Properties predicted by machine learning for materials that may not exist

Task: estimate the ML-r2SCAN meta-GGA result for a monoclinic Mg3ZnGa3(001) slab (C2/m, #12).
Answer: electron work function 4.02 eV

Q: What does ML-r2SCAN meta-GGA give for Nb4Mo3Mn (P4/mmm)?
A: The free-carrier plasma frequency is 5.41 eV.